# Output of a DFT surrogate (not first-principles results)

Compound & Symmetry & Case & Method & E_vac − E_VBM [eV] \\
\hline
Na3InO2 & Ibam & (101) surface & ML-DFT (r2SCAN) & 2.89 \\
tetragonal Bi₂O₉PbSb₂(1 0 3) surface & I4/mmm, #139 & - & ML-DFT (r2SCAN) & 6.05 \\